Machine-learning estimates, not calculations

The nearest-neighbour pair of substitutional N on the Sb site and Te on the Sb sublattice in zinc-blende GaSb was studied in estimated HSE06, where its pair binding energy for a Fermi level at the valence band's top equals 0.08 eV.
Within estimated HSE06, indium in place of one silicon atom next to a silicon vacancy in 4H-SiC (space group P63mc) is found to have a charge-conserving binding energy for In_Si(-1) + v_Si(-1) → In_Si–v_Si(-2) of -0.32 eV.
Within ML-estimated HSE06, Cl at a P site paired with a Se_P substitution in cubic InP (space group F-43m) is found to have a binding energy for all-neutral constituents of 0.16 eV.
Within surrogate HSE, interstitial Ni next to interstitial vanadium (V, which isn't a vacancy) in diamond cubic Si (space group Fd-3m) is found to have an E$_{b}$ for E$_{F}$ at midgap (energy cost of separating the pair) of 0.33 eV.